Estimated by a model fitted to DFT

YPO4(110)/BaCu2O2(100) by ML-predicted r2SCAN+rVV10 -> work of separation 0.7 J/m²